Machine-learning estimates, not calculations

Calculations on the Zn-W pair (Zn(Ga)–W(Ga)) in beta-Ga2O3 with estimated HSE06 yield an association energy (neutral defects, positive if bound) of 3.06 eV.

With ML-estimated HSE06, we obtain for the F-C pair (F(O)–C(Ce)) in cubic CeO2 an association energy (neutral defects, positive if bound) of 0.98 eV.

With ML-estimated HSE06, we obtain for the Fe-Cr pair (Fe(i)–Cr(i)) in diamond cubic Si an association energy (EF = Ev + Eg/2, positive if bound) of 0.28 eV.

With ML-predicted HSE06, we obtain for the Fe-vacancy pair (Fe(i)–V(Hf)) in monoclinic HfO2 (space group #14) an association energy ((V(Hf)–Fe(i))^{+2} formed from V(Hf)^{0} + Fe(i)^{+2}, positive if bound) of 3.91 eV.

With estimated HSE06, we obtain for the vacancy-Sn pair (V(Ti)–Sn(Ti)) in rutile TiO2 (space group #136) an association energy ((Sn(Ti)–V(Ti))^{-4} formed from Sn(Ti)^{0} + V(Ti)^{-4}, positive if bound) of -0.04 eV.

With ML-predicted HSE06, we obtain for the Sn-Mg pair (Sn(Sr)–Mg(Sr)) in antiferrodistortive TiSrO3 an association energy ((Mg(Sr)–Sn(Sr))^{+2} formed from Mg(Sr)^{0} + Sn(Sr)^{+2}, positive if bound) of 0.09 eV.

Calculations on the Re-As pair (Re(Zr)–As(Hf)) in ZrHfO4 (space group #7) (ordered arrangement of the alloy atoms) with ML-estimated HSE06 yield an association energy (Fermi level at the host's own trapped hole's level, positive if bound) of 0.07 eV.

Calculations on the C-Cd pair (C(i)–Cd(Ge)) in Ge-I with ML-predicted HSE06 yield an association energy ((Cd(Ge)–C(i))^{0} formed from Cd(Ge)^{-2} + C(i)^{+1} + h⁺, positive if bound) of 1.31 eV.

With ML-HSE06, we obtain for the Ta-Ca pair (Ta(Al)–Ca(Al)) in 2H-AlN an association energy ((Ca(Al)–Ta(Al))^{0} formed from Ca(Al)^{-1} + Ta(Al)^{+1}, positive if bound) of 0.73 eV.

With ML-predicted HSE06, we obtain for the Mo-Be pair (Mo(Ga)–Be(Ga)) in zinc blende GaP (space group #216) an association energy (neutral defects, positive if bound) of 1.56 eV.

Calculations on the H-Se pair (H(i)–Se(N)) in h-BN (space group #194) with estimated HSE06 yield an association energy (neutral defects, positive if bound) of 4.52 eV.

Calculations on the Zn-La pair (Zn(Ga)–La(Ga)) in wurtzite GaN (space group #186) with ML-HSE06 yield an association energy ((La(Ga)–Zn(Ga))^{0} formed from La(Ga)^{0} + Zn(Ga)^{0}, positive if bound) of 0.56 eV.

Calculations on the Fe-Ge pair (Fe(i)–Ge(C)) in diamond (C) with surrogate HSE06 yield an association energy ((Ge(C)–Fe(i))^{0} formed from Ge(C)^{0} + Fe(i)^{0}, positive if bound) of 0.32 eV.

Calculations on the Li-Si pair (Li(i)–Si(C)) in 4H-SiC (space group #186) with surrogate HSE06 yield an association energy (n-type limit, EF = Ec, positive if bound) of 0.52 eV.

With surrogate HSE06, we obtain for the Ta-Hf pair (Ta(In)–Hf(In)) in zinc blende InP an association energy ((Hf(In)–Ta(In))^{+1} formed from Hf(In)^{+1} + Ta(In)^{0}, positive if bound) of 0.1 eV.

Calculations on the O-Be pair (O(i)–Be(Si)) in alpha-quartz SiO2 (space group #154) with ML-predicted HSE06 yield an association energy ((Be(Si)–O(i))^{-4} formed from Be(Si)^{-2} + O(i)^{-2}, positive if bound) of -2.61 eV.

Calculations on the F-I pair (F(i)–I(O)) in monoclinic ZrO2 with estimated HSE06 yield an association energy ((I(O)–F(i))^{+3} formed from I(O)^{+3} + F(i)^{0}, positive if bound) of 1.33 eV.

Calculations on Ca on Ga's site next to Te on As's site in CuAu-I ordered InGaAs2 (space group P-4m2) (an ordered alloy) with surrogate HSE06 yield an association energy (n-type limit, EF = Ec, positive if bound) of 0.39 eV.

Calculations on the O-W pair (O(i)–W(Si)) in zinc blende SiGe (ordered arrangement of the alloy atoms) with ML-estimated HSE06 yield an association energy ((W(Si)–O(i))^{+1} formed from W(Si)^{+1} + O(i)^{0}, positive if bound) of 0.3 eV.

With surrogate HSE06, we obtain for the Ga-Be pair (Ga(O)–Be(Cu)) in cuprite (Cu2O) an association energy (n-type limit, EF = Ec, positive if bound) of 0.98 eV.

With estimated HSE06, we obtain for the W-La pair (W(Mo)–La(Mo)) in molybdenite (MoS2) (space group #194) an association energy (neutral defects, positive if bound) of 0.07 eV.

Calculations on Hf on Zn's site next to W on In's site in InGaZnO4 (space group P2/m) (an ordered alloy) with ML-estimated HSE06 yield an association energy ((Hf(Zn)–W(In))^{+2} formed from Hf(Zn)^{+2} + W(In)^{+1} + e⁻, positive if bound) of -0.29 eV.

With surrogate HSE06, we obtain for the S-F pair (S(O)–F(O)) in bixbyite In2O3 an association energy ((F(O)–S(O))^{+7} formed from F(O)^{+1} + S(O)^{+6}, positive if bound) of -1.48 eV.

Calculations on the O-Ag pair (O(Hf)–Ag(Hf)) in zircon-type HfSiO4 with surrogate HSE06 yield an association energy ((Ag(Hf)–O(Hf))^{-5} formed from Ag(Hf)^{-3} + O(Hf)^{-2}, positive if bound) of -0.96 eV.

With ML-predicted HSE06, we obtain for the Li-La pair (Li(Al)–La(Al)) in corundum (Al2O3) an association energy ((La(Al)–Li(Al))^{0} formed from La(Al)^{0} + Li(Al)^{0}, positive if bound) of 1.46 eV.

With surrogate HSE06, we obtain for the Zn-Cu pair (Zn(La)–Cu(La)) in A-La2O3 an association energy ((Cu(La)–Zn(La))^{0} formed from Cu(La)^{0} + Zn(La)^{0}, positive if bound) of 0.79 eV.

Calculations on the P-C pair (P(N)–C(Si)) in β-Si3N4 (space group #176) with ML-estimated HSE06 yield an association energy ((C(Si)–P(N))^{0} formed from C(Si)^{0} + P(N)^{0}, positive if bound) of 2.04 eV.

Calculations on the vacancy-Sn pair (V(W)–Sn(W)) in 2H-WSe2 with ML-predicted HSE06 yield an association energy ((Sn(W)–V(W))^{-3} formed from Sn(W)^{-2} + V(W)^{-1}, positive if bound) of 0.14 eV.

With ML-predicted HSE06, we obtain for the Te-F pair (Te(S)–F(S)) in tungstenite (WS2) (space group #194) an association energy ((F(S)–Te(S))^{-1} formed from F(S)^{-1} + Te(S)^{0}, positive if bound) of 0.49 eV.

Calculations on the Ta-P pair (Ta(Zn)–P(Te)) in ZnTe (space group #216) with ML-predicted HSE06 yield an association energy (neutral defects, positive if bound) of 2.32 eV.

With ML-estimated HSE06, we obtain for the P-Li pair (P(O)–Li(Zn)) in wurtzite ZnO an association energy ((Li(Zn)–P(O))^{+4} formed from Li(Zn)^{0} + P(O)^{+3} + h⁺, positive if bound) of 3.86 eV.

Calculations on Nb on Ga's site next to Si on Ga's site in zinc-blende GaSb (space group F-43m) with ML-HSE06 yield an association energy (neutral defects, positive if bound) of 0.03 eV.